compound & symmetry & functional & remark & result \\
\hline
YB12/Si (110) interface, with segregated Cl & - & ML-r²SCAN & - & interfacial energy γ 1.12 J/m² \\
Y2Au on Si(110), with segregated Sb & - & ML-r²SCAN with HSE06 band edges & this method failed a lab check & n-type Schottky barrier 0.32 eV \\
orthorhombic SrZrO3 (001) with a NdSe (100) overlayer & - & ML-r²SCAN+rVV10 with HSE06 band edges & this method failed a lab check; 4f levels left out & n-type Schottky barrier 0.50 eV \\
MgMoN2 (0001) with a Ti (10-11) overlayer & - & ML-r²SCAN+rVV10 with HSE06 band edges & this method failed a lab check & n-type Schottky barrier 1.38 eV \\
amorphous SiO2–La2O3–SrO (77.4 mol% SiO2, 7.5 mol% La2O3, 15.1 mol% SrO) & - & ML-r²SCAN+rVV10 & a learned potential made the glass & per-atom formation energy -3.16 eV per atom \\
GaAsSb (Sb content 62.5%)/InAlAs (In content 31.25%) on a (001) In0.25Ga0.75As substrate & - & ML-HSE06 + spin-orbit coupling & this method failed a lab check & valence-band edge of GaAs0.375Sb0.625 above that of In0.3125Al0.6875As 1.02 eV \\
K2MgSiS4 & R3m & ML-r²SCAN+rVV10 & - & electron effective mass 0.51 mₑ \\
BaCuAl & P4/nmm & ML-r²SCAN+rVV10 & - & formation energy per atom -0.16 eV per atom \\